Estimated by a model fitted to DFT

At the ML-r2SCAN+rVV10 level, a film of Ni3P (110) [I-4] on KCl (100) [Fm-3m] (remark: this method failed a lab check: work of separation) shows a work of interfacial separation of 0.44 J/m2.

At the ML-r2SCAN+rVV10 level, a film of Mg (0001) [P63/mmc] on YCu5 (10-10) [P6/mmm] shows a work of interfacial separation of 1.97 J/m2.

At the ML-r2SCAN+rVV10 level, a film of CsICl2 (10-11) [R-3m] on Cu2O (110) [Pn-3m] shows a work of interfacial separation of 1.24 J/m2.

At the ML-r2SCAN+rVV10 level, Au(111) on NbO(110) (niobium monoxide structure) (remark: this method has passed no lab check, and failed one on pairs that react) shows a work of separation (WoS) of 2.5 J/m2.

At the ML-r2SCAN+rVV10 level, a film of TiW (100) [Fd-3m] [bcc (100)] on AgInO2 (01-12) [R-3m] (remark: this method failed a lab check: work of separation) shows a work of interfacial separation of 3.56 J/m2.

At the ML-r2SCAN+rVV10 level, Be (0001) on top of AlPO4 (10−12) (remark: this method failed a lab check: a work of adhesion's change between two substrates) shows a work of separation (WoS) of 0.53 J/m2.

According to ML-r2SCAN+rVV10, Fe (110) on top of InTaO4 (−111) (remark: this method failed a lab check: a work of adhesion's change between two substrates) has a work of separation (WoS) of 1.72 J/m2.

At the ML-r2SCAN+rVV10 level, I-42m Cu2CdSnS4(001) on Fm-3m LiF(100) shows a work of interfacial separation of 0.27 J/m2.

According to ML-r2SCAN+rVV10, a film of Ni (100) [Fm-3m] on Al2O3 (11-23) [R-3c] (remark: this method failed a lab check: work of separation) has a work of interfacial separation of 1.75 J/m2.

At the ML-r2SCAN+rVV10 level, a film of Ga4GeO8 (20-1) [C2/m] on AlSb (111)A [F-43m] shows a work of interfacial separation of 1.29 J/m2.

According to ML-r2SCAN+rVV10, a film of Ta2C (01-11) [P-3m1] on NbB (010) [Cmcm] has a work of interfacial separation of 4.15 J/m2.

According to ML-r2SCAN+rVV10, a film of Cu2ZnGeTe4 (001) [I-4] on Li3NbO4 (100) [I-43m] has a work of interfacial separation of 0.57 J/m2.

According to ML-r2SCAN+rVV10, a film of Ni (110) [Fm-3m] on HfIr3 (110) [Pm-3m] has a work of interfacial separation of 4.25 J/m2.

At the ML-r2SCAN+rVV10 level, a film of ZrSi (010) [Cmcm] on HgI2 (001) [P42/nmc] (remark: this method failed a lab check: work of separation) shows a work of interfacial separation of 0.48 J/m2.

According to ML-r2SCAN+rVV10, a film of SiC (111)B [F-43m] on FeSi (100) [P213] has a work of interfacial separation of 3.68 J/m2.

At the ML-r2SCAN+rVV10 level, Ga (010) on top of PbF2 (111) (remark: this method failed a lab check: a work of adhesion's change between two substrates) shows a work of separation (WoS) of 0.79 J/m2.